Surrogate-model predictions

Within surrogate HSE06, one K atom in place of a host Al atom and a single Co interstitial on neighbouring sites in θ-Al2O3 (remark: shallow levels aren't counted) is found to have a 0/-1 thermodynamic level (from VBM) of 3.65 eV. The Be_Hf substitutional defect next to the O monovacancy in polar orthorhombic HfO2 was studied in estimated HSE06 (remark: shallow levels aren't counted), where its E(0/-1) − E_VBM equals 4.65 eV. Within ML-estimated HSE06, Au on C's site next to Cl on Si's site in 4H-SiC (remark: shallow levels aren't counted) is found to have a +2/+1 level relative to the VBM of 1.02 eV. Within ML-estimated HSE06, the Cl-on-Si substitution paired with an interstitial H atom at nearest-neighbour distance in diamond cubic Si (Fd-3m) is found to have a binding energy (positive if they attract) (between neutral defects) of 2.42 eV.